Estimates, from a fitted model

Table. ML-estimated a-axis length [Å].
LaSr2NbO6 [No. 225] is 6.4
ZnPd2Se3 [P-3m1] is 6.31
CeAgBi2 [P4/nmm] is 4.39
CsCdCO3F [No. 187] is 5.22
CrS0.85Se0.15 [No. 194] is 4.22
Dy6WO12 [No. 148] is 9.8
Mn5Ge0.63P0.37B2 [No. 140] is 5.87
Sr3In1.36Co0.64O6 [No. 167] is 7.2
CaYbGe [P63/mmc] is 5.45
HfGeIr [No. 189] is 6.9
SrFBr0.49I0.51 [P4/nmm] is 4.33
Cr2Sn2O7 [No. 227] is 9.3
P2S5 [No. 161] is 10.0
Tm2GaGe2 [P4/mbm] is 7.4
CaIn2Si2 [No. 164] is 4.28
Na0.6Ca0.15NiO2 [No. 194] is 4.79